These calculated values have been blurred a little, so none is exact

At the approximate DFT (r2SCAN) level, migration of the F_O–v_O pair in wurtzite ZnO (space group #186) (charge state +3) (remark: The guest and the vacancy have formal charges of one sign, so they may repel, and be kept together only by the definition; The lowest form's or the saddle's largest moves, in the smaller cell and then in HSE06, add up to over 0.8 Å, so HSE06's value is less sure) shows an E_mig within the (0 0 1) plane of 1.47 eV.

At the approximate hybrid DFT (HSE06) level, a v_Al-Y_Al pair in w-AlN (remark: Y_Al–v_Al can rearrange into a lower defect; v_Al can rearrange into a lower defect) shows a binding energy of the complex (Y_Al[0] + v_Al[3-] -> (Y_Al–v_Al)[3-], energy cost of separating the pair) of 0.84 eV.